compound	space group	functional	result
hexagonal Ba4Nb2O9	P6_3/m, No. 176	ML-r2SCAN	electronic permittivity 3.78
rhombohedral Ca2TeS	R-3m, No. 166	ML-HSE06	electronic permittivity 5.23
SiHg2SeS3	Pm	ML-r2SCAN	electronic permittivity 6.87
CaSc2S4	P-1	ML-r2SCAN	electronic permittivity by r2SCAN 6.26
Ba3Sr3Ta2CdO15	P1	ML-r2SCAN	electronic permittivity 3.82
RhAlF6	R-3	ML-r2SCAN	electronic permittivity by r2SCAN 2.75
hexagonal Mg2HgSe3	P6_3/mcm, No. 193	ML-r2SCAN	electronic permittivity 6.96
Ag26Mo7O34	P2	ML-r2SCAN	electronic permittivity by r2SCAN 5.67